| Formula | Theory | Remark | Energy of formation [eV atom⁻¹] |
|---|---|---|---|
| glassy (Al₂O₃)₀.₂₅(SrO)₀.₄₈₇(SiO₂)₀.₂₆₂ | ML-DFT-r2SCAN | a learned potential made the glass | -3.19 |
| amorphous Sb78Al22 oxynitride with 9% N | ML-DFT-r2SCAN | a learned potential made the glass | -1.85 |
| glassy Al₁₃Ga₃Se₈₄ | ML-r2SCAN+D3 | a learned potential made the glass | -0.20 |
| glassy (SiO₂)₀.₈₀₂(La₂O₃)₀.₁₀₈(Y₂O₃)₀.₀₉ | ML-DFT-r2SCAN | a learned potential made the glass | -3.20 |
| amorphous Mg94Al6 oxide | ML-DFT-r2SCAN | a learned potential made the glass | -2.72 |
| glassy Ta₀.₅₄Ge₀.₃₄La₀.₁₂O₁.₂₂₃N₀.₆₅₈ | ML-DFT-r2SCAN | a learned potential made the glass | -2.08 |
| glassy (La₂O₃)₀.₄₄₁(SiO₂)₀.₄₂₅(Al₂O₃)₀.₁₃₄ | ML-DFT-r2SCAN | a learned potential made the glass | -3.45 |
| glassy (SiO₂)₀.₆₉₃(La₂O₃)₀.₁₉₆(Ta₂O₅)₀.₁₁₁ | ML-DFT-r2SCAN | a learned potential made the glass | -3.18 |
| glassy (Al₂O₃)₀.₆₄(Sc₂O₃)₀.₃₆ | ML-DFT-r2SCAN | a learned potential made the glass | -3.31 |
| glassy Ge₁₃Si₁₀As₇Te₅₂Se₁₈ | ML-r2SCAN+D3 | a learned potential made the glass | -0.02 |
| glassy As₃₁Sb₃₄Te₇Se₂₈ | ML-r2SCAN+D3 | a learned potential made the glass | -0.02 |
| glassy Si₁₈Sb₂₉Te₅₃ | ML-r2SCAN+D3 | a learned potential made the glass | 0.04 |